These calculated values have been blurred a little, so none is exact

m-HfO2, C in place of one O atom paired with In on the Hf site by approximate HSE06 => position of the 0/-3 level above the VBM 3.1 eV
α-Al2O3 (R-3c), Ga on Al's site next to a vacancy of Al by approximate HSE06 (remark: Ga_Al–v_Al(+1) can rearrange into a lower defect; Ga_Al–v_Al can rearrange into a lower defect) => +1/0 level, VBM-referenced 1.16 eV
SiO2, interstitial Pt atoms in charge state +2, α-quartz by approximate r2SCAN => migration energy (along [0 0 1]) 0.11 eV
tungstenite (WS2) (P63/mmc), complex of the V_S defect and Cl substituting for S at nearest-neighbour separation by approximate HSE06 => binding energy for Cl_S(+1) + v_S(-1) → Cl_S–v_S(0) 0.44 eV